Surrogate-model predictions

formula	theory	remark	result
tetragonal Fe2B (101)/tetragonal Mo2N (100) interface	ML-predicted r2SCAN+rVV10	-	work of separation per unit area 3.81 J m⁻²
hexagonal Tc (0001)/hexagonal TaSi2 (0001) interface	ML-predicted r2SCAN+rVV10	-	work of separation per unit area 5.54 J m⁻²
cubic NdB6 (111)/rhombohedral Ba3As2O8 (0001) interface	ML-predicted r2SCAN+rVV10	this method failed a lab check: work of separation	work of separation per unit area 0.68 J m⁻²
Ta(110) on K-ended KMgF3(001) (cubic perovskite structure)	ML-predicted r2SCAN+rVV10	this method failed a lab check: a work of adhesion's change between two substrates	interface separation energy 0.44 J m⁻²